Machine-learning estimates, not calculations

anatase titanium(IV) oxide (I4$_1$/amd), C$_{\mathrm{O}}$–H$_{\mathrm{i}}$ center by ML-estimated HSE06 => complex binding energy (positive = bound) for Fermi energy at the conduction band edge 0.9 eV
beryllium monoxide (P6$_3$mc), Ti$_{\mathrm{i}}$ diffusion, wurtzite, 4+ charge state by surrogate HSE06 => migration barrier 2.45 eV
beta-trisilicon tetranitride, P$_{\mathrm{N}}$–Sc$_{\mathrm{Si}}$ center by surrogate HSE06 (remark: shallow levels aren't counted) => E(+/0) - E$_{VBM}$ 1.52 eV
cubic Y2O3 (Ia-3), interstitial Cl next to interstitial F by ML-HSE06 => complex binding energy (positive = bound) for (Cl$_{\mathrm{i}}$–F$_{\mathrm{i}}$)$^{••}$ formed from Cl$_{\mathrm{i}}^{•}$ + F$_{\mathrm{i}}^{•}$ 0.9 eV
InGaZnO4 (P2/m), Na on Ga's site next to S on O's site, an ordered alloy by estimated HSE06 => complex binding energy (positive = bound) for (Na$_{\mathrm{Ga}}$–S$_{\mathrm{O}}$)′′ formed from Na$_{\mathrm{Ga}}$′′ + S$_{\mathrm{O}}^{×}$ 0.26 eV
Si (Fd-3m), Hf migration by the vacancy mechanism, diamond-cubic, on Si's site, paired with a vacancy of Si, charge +1 by ML-r2SCAN => migration barrier 2.32 eV
2H-molybdenum(IV) sulfide, Te$_{\mathrm{S}}$–Zr$_{\mathrm{Mo}}$ center by ML-HSE06 => complex binding energy (positive = bound) for (Te$_{\mathrm{S}}$–Zr$_{\mathrm{Mo}}$)′ formed from Te$_{\mathrm{S}}^{×}$ + Zr$_{\mathrm{Mo}}$′′ + h⁺ 0.48 eV
lanthanum aluminum oxide (R$\bar{3}$c), In$_{\mathrm{i}}$ diffusion, rhombohedral, 3+ charge state by ML-predicted HSE06 => migration barrier 1.18 eV
h-boron nitride, Br$_{\mathrm{N}}$–F$_{\mathrm{N}}$ center by ML-estimated HSE06 => complex binding energy (positive = bound) for (Br$_{\mathrm{N}}$–F$_{\mathrm{N}}$)$^{•}$ formed from Br$_{\mathrm{N}}^{•}$ + F$_{\mathrm{N}}^{×}$ 1.38 eV
zinc-blende indium monophosphide (F$\bar{4}$3m), Mg$_{\mathrm{In}}$–Si$_{\mathrm{P}}$ center by estimated HSE06 (remark: shallow levels aren't counted) => E(0/-) - E$_{VBM}$ 0.12 eV
wurtzite GaN (P63mc), Mn on Ga's site next to S on N's site by estimated HSE06 => complex binding energy (positive = bound) for neutral defects 2.45 eV
alpha-Al2O3 (R-3c), Fe on Al's site next to Ni on Al's site by ML-estimated HSE06 => complex binding energy (positive = bound) for Fermi energy at the valence band edge -1.07 eV
2H-tungsten(IV) sulfide, Be$_{\mathrm{W}}$–Se$_{\mathrm{S}}$ center by ML-predicted HSE06 => complex binding energy (positive = bound) for (Be$_{\mathrm{W}}$–Se$_{\mathrm{S}}$)′′′ formed from Be$_{\mathrm{W}}$′′′ + Se$_{\mathrm{S}}^{×}$ 0.02 eV
zirconium oxide (P4$_2$/nmc), Ni$_{\mathrm{i}}$ diffusion, tetragonal, neutral charge state by ML-estimated HSE06 => migration barrier 1.42 eV
monoclinic hafnium dioxide (P2$_1$/c), W$_{\mathrm{Hf}}$–Li$_{\mathrm{i}}$ center by surrogate HSE06 (remark: shallow levels aren't counted) => E(3+/2+) - E$_{VBM}$ 2.63 eV
hafnium zirconate (Pc), Na$_{\mathrm{Hf}}$–Si$_{\mathrm{Hf}}$ center, long-range-ordered alloy by surrogate HSE06 (remark: shallow levels aren't counted) => E$_{CBM}$ - E(3-/5-) 0.03 eV
magnesium monoxide (Fm$\bar{3}$m), Ga$_{\mathrm{i}}$ diffusion, rock-salt, 1- charge state by estimated r2SCAN => migration barrier 0.86 eV
β-gallia (C2/m), Fe$_{\mathrm{Ga}}$–Na$_{\mathrm{Ga}}$ center by ML-predicted HSE06 => complex binding energy (positive = bound) for neutral defects 0.47 eV
sinoite (disilicon dinitride oxide), P$_{\mathrm{Si}}$–S$_{\mathrm{O}}$ center by surrogate HSE06 => complex binding energy (positive = bound) for (P$_{\mathrm{Si}}$–S$_{\mathrm{O}}$)′′′ formed from P$_{\mathrm{Si}}$′′′ + S$_{\mathrm{O}}^{×}$ 1.41 eV
bixbyite indium sesquioxide (Ia$\bar{3}$), Mo$_{\mathrm{In}}$–Na$_{\mathrm{In}}$ center by estimated HSE06 (remark: shallow levels aren't counted) => E(2+/+) - E$_{VBM}$ 0.15 eV
BAs (F-43m), Hf migration by the interstitial mechanism, zinc-blende, charge +2 by estimated HSE06 => migration barrier 2.47 eV
dicopper oxide (Pn$\bar{3}$m), C$_{\mathrm{O}}$–Li$_{\mathrm{i}}$ center by ML-HSE06 => complex binding energy (positive = bound) for (C$_{\mathrm{O}}$–Li$_{\mathrm{i}}$)$^{×}$ formed from C$_{\mathrm{O}}$′ + Li$_{\mathrm{i}}^{•}$ 0.94 eV
hexagonal lanthanum(III) oxide (P$\bar{3}$m1), H$_{\mathrm{i}}$–La$_{\mathrm{i}}$ center by ML-HSE06 => complex binding energy (positive = bound) for (H$_{\mathrm{i}}$–La$_{\mathrm{i}}$)$^{•}$ formed from H$_{\mathrm{i}}$′ + La$_{\mathrm{i}}^{••}$ 0.72 eV
zircon-type hafnium(IV) silicate, Re$_{\mathrm{Hf}}$–Re$_{\mathrm{Si}}$ center by ML-predicted HSE06 => complex binding energy (positive = bound) for (Re$_{\mathrm{Hf}}$–Re$_{\mathrm{Si}}$)$^{•••••}$ formed from Re$_{\mathrm{Hf}}^{••}$ + Re$_{\mathrm{Si}}^{•••}$ -1.87 eV